Approximate values from a learned model for materials that may not exist (not first-principles results):

At the ML-r2SCAN+rVV10 level, a-LiMgOx (Li:Mg = 83:17) (remark: a learned potential made the glass) shows a formation energy E_f of -2.3 eV/atom.
According to ML-r2SCAN+rVV10, a-Ge–Sb–Se (21 at.% Ge, 51 at.% Sb and 28 at.% Se) (remark: a learned potential made the glass) has a formation energy E_f of 0.0 eV/atom.
At the ML-r2SCAN+rVV10 level, amorphous Nb73C21H6 at 2.123 g/cm³ (remark: a learned potential made the glass) shows a formation energy E_f of 0.0 eV/atom.
At the ML-r2SCAN+rVV10 level, a-Y0.51Nb0.31La0.18Ox (remark: a learned potential made the glass) shows a formation energy E_f of -3.6 eV/atom.
According to ML-r2SCAN+rVV10, a-Nb–Lu–H (70 at.% Nb, 21 at.% Lu and 9 at.% H, density 1.916 g/cm³) (remark: a learned potential made the glass) has a formation energy E_f of 0.1 eV/atom.
According to ML-r2SCAN+rVV10, a-ZrTaOx (Zr:Ta = 92:8) (remark: a learned potential made the glass) has a formation energy E_f of -3.6 eV/atom.
According to ML-r2SCAN+rVV10, a-ZnGaTeOx (Zn:Ga:Te = 76:20:4) (remark: a learned potential made the glass) has a formation energy E_f of -1.7 eV/atom.
At the ML-r2SCAN+rVV10 level, amorphous silicon-boron-nitrogen (39 at.% Si, 46 at.% B and 15 at.% N, density 2.664 g/cm³) (remark: a learned potential made the glass) shows a formation energy E_f of 0.0 eV/atom.
At the ML-r2SCAN+rVV10 level, a-Ti-Al-O-N (cation ratio Ti:Al = 90:10, N/(N+O) = 0.32) (remark: a learned potential made the glass) shows a formation energy E_f of -2.7 eV/atom.
At the ML-r2SCAN+rVV10 level, a-Si-B-Al-O-N (cation ratio Si:B:Al = 45:34:21, N/(N+O) = 0.81) (remark: a learned potential made the glass) shows a formation energy E_f of -1.4 eV/atom.
At the ML-r2SCAN level, amorphous Fe75Co13Y12 (remark: a learned potential made the glass) shows a formation energy E_f of 0.1 eV/atom.
At the ML-r2SCAN+rVV10 level, a-Si0.55Al0.31Y0.14Ox (remark: a learned potential made the glass) shows a formation energy E_f of -3.2 eV/atom.
According to ML-r2SCAN+rVV10, a-Hf0.67Sr0.26Al0.04Zr0.03Ox (remark: a learned potential made the glass) has a formation energy E_f of -3.6 eV/atom.
At the ML-r2SCAN+rVV10 level, amorphous Si55B25Nb20 oxynitride with 55% N (remark: a learned potential made the glass) shows a formation energy E_f of -1.8 eV/atom.
According to ML-r2SCAN+rVV10, a-ZrTiSiOx (Zr:Ti:Si = 53:36:11) (remark: a learned potential made the glass) has a formation energy E_f of -3.5 eV/atom.
At the ML-r2SCAN+rVV10 level, a-La0.51Sr0.49Ox (remark: a learned potential made the glass) shows a formation energy E_f of -3.3 eV/atom.